ML-DFT (r2SCAN) gives orthorhombic Ca₃Ir₂Zn₉ intermetallic (Immm) a Drude plasma frequency of 3.87 eV.

ML-DFT (r2SCAN) gives hexagonal praseodymium nickel antimonide PrNiSb (P6₃/mmc) a Drude plasma frequency of 2.64 eV.